Estimates for ideal, clean interfaces

We ran surrogate r²SCAN+rVV10 on Cmcm NbB(111) on Fd-3m YPt2(110) and found that its work of separation is 4.5 J/m².
We ran surrogate r²SCAN+rVV10 on I4/mmm TiAl3(101) on Im-3m Mo(111) and found that its work of separation is 4.41 J/m².
We ran surrogate r²SCAN+rVV10 on a FeAl$_6$(001) [Cmcm]/Mo(100) [Im$\bar{3}$m] junction and found that its work of separation is 4.44 J/m².
We ran surrogate r²SCAN+rVV10 on a PtAl(110) [P2$_1$3]/FeNi$_3$(110) [Pm$\bar{3}$m] junction and found that its work of separation is 4.01 J/m².
We ran surrogate r²SCAN+rVV10 on Fm-3m Pt(110) on I4/m Nb5Se4(100) and found that its work of separation is 2.63 J/m².
When P-4m2 InGaAs2(112) [zincblende (110)] on P63/mmc InGaO3(0001) is calculated with surrogate r²SCAN+rVV10, the work of separation is 1.4 J/m².
When Pm-3m TbZn(110) on Fd-3m C(110) is calculated with surrogate r²SCAN+rVV10 (remark: this method failed a lab check: work of separation), the work of separation is 3.95 J/m².
We ran surrogate r²SCAN+rVV10 on a LaRh(010) [Cmcm]/Pt$_3$Ge(112) [I4/mcm] junction and found that its work of separation is 2.92 J/m².
We ran surrogate r²SCAN+rVV10 on an YNi$_2$(100) [Fd$\bar{3}$m]/LaRh(010) [Cmcm] junction and found that its work of separation is 2.16 J/m².
When a LaOF(101) [P4/nmm]/MgI$_2$(0001) [P$\bar{3}$m1] junction is calculated with surrogate r²SCAN+rVV10, the work of separation is 0.31 J/m².
When a NiGe(101) [Pnma]/WSi$_2$(101) [I4/mmm] junction is calculated with surrogate r²SCAN+rVV10, the work of separation is 3.13 J/m².
We ran surrogate r²SCAN+rVV10 on a NbIr(110) [P4/mmm]/SrZrO$_3$(110) [Pm$\bar{3}$m] junction (remark: this method failed a lab check: work of separation) and found that its work of separation is 2.23 J/m².
When a LaOBr(001) [P4/nmm]/Ba$_3$As$_2$O$_8$(0001) [R$\bar{3}$m] junction is calculated with surrogate r²SCAN+rVV10, the work of separation is 0.23 J/m².
When a WSe$_2$(0001) [P6$_3$/mmc]/Sr$_4$As$_2$O(001) [I4/mmm] junction is calculated with surrogate r²SCAN+rVV10, the work of separation is 0.47 J/m².
We ran surrogate r²SCAN+rVV10 on a Nb$_2$Se(001) [C2/m]/In(001) [I4/mmm] junction and found that its work of separation is 0.86 J/m².
When Pmmn Cu3Al(001) on I41md NbAs(001) is calculated with surrogate r²SCAN+rVV10, the work of separation is 3.78 J/m².
We ran surrogate r²SCAN+rVV10 on P-6m2 WC(10-10) on 6H SiC(10-10) (remark: this method failed a lab check: work of separation) and found that its work of separation is 3.22 J/m².
When a Gd$_2$BiO$_2$(001) [I4/mmm]/ScF$_3$(110) [Pm$\bar{3}$m] junction is calculated with surrogate r²SCAN+rVV10 (remark: this method failed a lab check: work of separation), the work of separation is 1.46 J/m².
When a NiSi$_2$(110) [Fm$\bar{3}$m]/HfTe$_2$(0001) [P$\bar{3}$m1] junction is calculated with surrogate r²SCAN+rVV10, the work of separation is 0.39 J/m².
We ran surrogate r²SCAN+rVV10 on a Sb$_2$Te$_2$Se(0001) [R$\bar{3}$m]/GaS(0001) [P6$_3$/mmc] junction and found that its work of separation is 0.21 J/m².
When a GaAs(110) [F$\bar{4}$3m]/Ge(111) [Fd$\bar{3}$m] junction is calculated with surrogate r²SCAN+rVV10, the work of separation is 1.29 J/m².
When RuAl(110) on Al2O3(11−20) (corundum structure) is calculated with surrogate r²SCAN+rVV10 (remark: this method failed a lab check: a work of adhesion's change between two substrates), the work of separation is 1.76 J/m².
We ran surrogate r²SCAN+rVV10 on a Rh(100) [Fm$\bar{3}$m]/LaCuO$_3$(10$\bar{1}$4) [R$\bar{3}$c] junction and found that its work of separation is 2.95 J/m².
When a C(0001) [P6$_3$/mmc]/LiCl(100) [Fm$\bar{3}$m] junction is calculated with surrogate r²SCAN+rVV10 (remark: this method failed a lab check: work of separation), the work of separation is 0.23 J/m².
We ran surrogate r²SCAN+rVV10 on an Ir(100) [Fm$\bar{3}$m]/SrGa$_4$(112) [I4/mmm] junction and found that its work of separation is 4.06 J/m².
When a Pa(110) [I4/mmm]/NiSi(001) [Pnma] junction is calculated with surrogate r²SCAN+rVV10, the work of separation is 4.31 J/m².
We ran surrogate r²SCAN+rVV10 on Fd-3m La2Sn2O7(100) on F-43m ZnS(100) and found that its work of separation is 2.25 J/m².
We ran surrogate r²SCAN+rVV10 on a Pd(111) [Fm$\bar{3}$m]/Pb(100) [Fm$\bar{3}$m] junction and found that its work of separation is 2.85 J/m².
When a Cu(100) [Fm$\bar{3}$m]/Sc$_2$C(10$\bar{1}$0) [P$\bar{3}$m1] junction is calculated with surrogate r²SCAN+rVV10, the work of separation is 2.54 J/m².
We ran surrogate r²SCAN+rVV10 on a ZrTe(10$\bar{1}$0) [P$\bar{6}$m2]/ZrB$_{12}$(100) [Fm$\bar{3}$m] junction and found that its work of separation is 0.86 J/m².
We ran surrogate r²SCAN+rVV10 on an YF$_3$(101) [Pnma]/CsN$_3$(100) [I4/mcm] junction and found that its work of separation is 0.59 J/m².
We ran surrogate r²SCAN+rVV10 on a HfZrO$_4$(001) [P2$_1$] [ferroelectric hafnia (100)]/ScAlN$_2$(010) [Pmc2$_1$] [wurtzite (10-10)] junction and found that its work of separation is 2.11 J/m².